cubic ZnSe(110) covered by tetragonal InGaP2(100) [zincblende (110)] by ML-r²SCAN+rVV10 with HSE06 band edges => valence band discontinuity ΔEv (positive if higher in InGaP2) 0.6 eV
TiNb2Pt (space group Ama2) by ML-DFT-r2SCAN => estimated Eg 0.0 eV
SnSe(100) (Pnma) covered by tetragonal Ba2PbO4(001) by ML-r²SCAN+rVV10 with HSE06 band edges => valence band discontinuity ΔEv (positive if higher in Ba2PbO4) -2.1 eV
ScIrAg (space group Cmcm), (111) surface by ML-DFT-r2SCAN => DFT-r2SCAN adsorption energy of atomic hydrogen -0.8 eV
Ag(111)/PbWO4(001) stack by ML-r²SCAN+rVV10 with HSE06 band edges => Schottky barrier height for electrons 1.2 eV
LaPt3Zn2 (space group P6/mmm), (0001) surface by ML-DFT-r2SCAN => work function Φ 4.1 eV
Sr4Mg3 (space group P63/m), (0001) surface by ML-DFT-r2SCAN => work function Φ 2.8 eV
Ba5Zn6Ni10Au4 (space group I-42m), (101) surface by ML-DFT-r2SCAN => surface energy γ 0.8 J/m^2
Ti18Al10Cr5Ga15Rh12 (space group P2/m) by ML-DFT-r2SCAN => estimated Eg 0.0 eV
La3Pd2Ga2 (space group Pbcm) by ML-DFT-PBEsol => K0 72 GPa
BCaO<sub>x</sub> glass (B:Ca = 85:15) by ML-r²SCAN+rVV10 (remark: a learned potential made the glass) => density (d) 2.3 g/cm^3
Ag3Sb3Te12Pd5 (space group P2/m), (20-1) surface by ML-r²SCAN+rVV10 => surface energy γ 0.5 J/m^2
CaAgScS3 (space group P-1), Br on S's site, in the growth that favours it most by ML-r²SCAN+rVV10 with HSE06 band edges (remark: further charges may be stable) => formation energy with the Fermi level at midgap 1.0 eV
trigonal AgScSe2(10-10) with a ferroelectric orthorhombic HfO2(210) overlayer by ML-r²SCAN+rVV10 (remark: this method failed a lab check) => work of separation 1.3 J/m^2
RbLi2Al3Sb2O2Br2 (space group P-4m2) by ML-DFT-r2SCAN => electronic dielectric permittivity εel (r2SCAN meta-GGA) 4.5
junction between Ga0.5In0.5P and AlP0.5625As0.4375 on Ge(001) by ML-HSE06+SOC (remark: this method failed a lab check) => valence band discontinuity ΔEv (positive if higher in In0.5Ga0.5P) 0.3 eV
Sr3NiTa2O9 (space group P-3m1), (10-11) surface, from the bulk band edges by ML-r²SCAN+U => E_vac − E_VBM 5.4 eV
InGa3O6 (space group Pnma) by ML-DFT-HSE06 => ΔHf -1.8 eV per atom
HfMo2 on SiGe(001) by ML-r²SCAN with HSE06 band edges (remark: this method failed a lab check) => Schottky barrier height for electrons 0.5 eV
Ca2YSi3Pt9 (space group Pm-3), (100) surface by ML-DFT-r2SCAN => work function Φ 4.0 eV
melt-quenched amorphous Ta0.5Zn0.45Sn0.05O1.8 by ML-r²SCAN+rVV10 (remark: a learned potential made the glass) => Young's modulus (Y) 95 GPa
amorphous Sb14Ge5La81 by ML-r²SCAN with HSE06's shift (remark: a learned potential made the glass; this method failed a lab check) => estimated Tauc optical gap 2.2 eV
C22H27Cl2NSn (space group C2) by ML-r²SCAN+rVV10 => electron effective mass 5 m₀
LiBe2InTe4 (space group I-42m) by ML-DFT-HSE06 => ΔHf -0.6 eV per atom